Estimates, from a fitted model

Columns: ML-estimated κ_L [W/(m K)]; ML-estimated Debye temperature [K]; ML-estimated energy of formation [eV/atom]
trigonal Sn$_{2}$As$_{2}$Te$_{5}$ [P$\bar{3}$m1, #164] is 0.59, 182, -0.20
MnAg$_{2}$Te$_{2}$ (manganese silver telluride) is 0.393, 144, -0.27
AsCoS$_{2}$ is 10.5, 379, -0.44
Ag$_{0.95}$InZn$_{0.05}$Se$_{2}$ (silver indium zinc selenide) is 0.468, 171, -0.47
Ag$_{0.01}$Bi$_{2}$Te$_{0.15}$S$_{2.85}$ is 0.73, 187, -0.30
VGeMn3 is 9.6, 406, -0.27
Pt0.97Ir0.03Sb2 is 6.1, 286, -0.55
MnSnAs is 2.86, 250, -0.23
LiHoAg$_{2}$Bi$_{2}$Se$_{6}$ is 0.499, 181, -0.76
Ce$_{0.728}$Y$_{0.182}$Os$_{4}$Sb$_{11.97}$ (cerium yttrium osmium antimonide) is 1.66, 265, -0.25
CdCu2Te4Zn is 3.22, 194, -0.32
RuGe3 is 3.24, 374, -0.20
In$_{0.63}$Ga$_{1.37}$HgSe$_{4}$ (indium gallium mercury selenide) is 1.28, 193, -0.60
TeBaSb$_{6}$ is 0.74, 167, -0.42
Sr$_{0.94}$Fe$_{0.04}$Ru$_{3.96}$Sb$_{12.08}$ (strontium iron ruthenium antimonide) is 1.82, 264, -0.31
Al4S3 is 4.51, 443, -0.9
Yb$_{0.94}$Fe$_{3.4}$Sb$_{12.07}$Os$_{0.6}$ is 1.19, 281, -0.19
Cu$_{0.01}$Bi$_{2}$Te$_{1.94}$O$_{0.06}$Se is 0.78, 161, -0.22
Sr-Ca-In-Bi compound Sr$_{2}$Ca$_{5}$In$_{4}$Bi$_{6}$ is 1.01, 168, -0.73
GeBi$_{3}$SbSe$_{7}$ is 0.61, 182, -0.31
AgSb$_{3}$ (silver antimonide) is 1.12, 177, 0.02
Zr$_{6}$PtP$_{2}$ (zirconium platinum phosphide) is 9.5, 333, -1.1
Cu$_{2}$Ga$_{0.11}$Ge$_{0.89}$Se$_{3}$ is 2.05, 240, -0.32
Pb$_{0.995}$V$_{0.005}$Se (lead vanadium selenide) is 1.76, 162, -0.50